Surrogate-model predictions for real and hypothetical materials (not simulated directly):

Compound; Theory; Remark; Formation energy per atom [eV atom⁻¹]
amorphous Ga23Si37As9Se31 (at.%); ML-r²SCAN+D3; a learned potential made the glass; -0.31
amorphous Sb27Te73 (at.%); ML-r²SCAN+D3; a learned potential made the glass; 0.03
amorphous Sb79Te13Se8 (at.%); ML-r²SCAN+D3; a learned potential made the glass; 0.00
amorphous Si0.6Sr0.4O1.29N0.21; ML-r2SCAN; a learned potential made the glass; -2.82
amorphous Si0.54Al0.34Sr0.12O0.85N0.57; ML-r2SCAN; a learned potential made the glass; -2.25
amorphous As57Al37Sr6 oxynitride with 33% N; ML-r2SCAN; a learned potential made the glass; -1.86
a-SiLaOxNy (Si:La = 90:10, O:N = 60:40); ML-r2SCAN; a learned potential made the glass; -2.16
amorphous Sb14Te23S63 (at.%); ML-r²SCAN+D3; a learned potential made the glass; -0.01
amorphous As60Mg40 oxide; ML-r2SCAN; a learned potential made the glass; -2.29
amorphous SiO2–MgO–Y2O3 (57.4 mol% SiO2, 36.2 mol% MgO, 6.4 mol% Y2O3); ML-r2SCAN; a learned potential made the glass; -3.05
amorphous Ge35As19S46; ML-r²SCAN+D3; a learned potential made the glass; -0.13
amorphous Si13Sb6Te81 (at.%); ML-r²SCAN+D3; a learned potential made the glass; 0.07
amorphous Ta10Sb29P13Se48 (at.%); ML-r²SCAN+D3; a learned potential made the glass; -0.26
amorphous SiO2–Y2O3–Al2O3–La2O3 (65.8 mol% SiO2, 17.4 mol% Y2O3, 11.4 mol% Al2O3, 5.4 mol% La2O3); ML-r2SCAN; a learned potential made the glass; -3.27
amorphous Sc2O3–Ta2O5–MgO (47.1 mol% Sc2O3, 21 mol% Ta2O5, 31.9 mol% MgO); ML-r2SCAN; a learned potential made the glass; -3.23
amorphous Ge3Si33Se64 (at.%); ML-r²SCAN+D3; a learned potential made the glass; -0.37
amorphous Si47V42Sc11 oxynitride with 30% N; ML-r2SCAN; a learned potential made the glass; -2.28
amorphous Sb50Te40Se10; ML-r²SCAN+D3; a learned potential made the glass; -0.01
amorphous SiO2–MgO–Al2O3 (47.1 mol% SiO2, 48.2 mol% MgO, 4.7 mol% Al2O3); ML-r2SCAN; a learned potential made the glass; -2.94
amorphous Ge24Te22Se54 (at.%); ML-r²SCAN+D3; a learned potential made the glass; -0.09
amorphous Si0.89Sr0.11O1.57N0.21; ML-r2SCAN; a learned potential made the glass; -2.69
amorphous SiO2–La2O3 (83.7 mol% SiO2, 16.3 mol% La2O3); ML-r2SCAN; a learned potential made the glass; -3.14
amorphous Si14S86 (at.%); ML-r²SCAN+D3; a learned potential made the glass; -0.23
amorphous Si18As17Ge65; ML-r²SCAN+D3; a learned potential made the glass; -0.17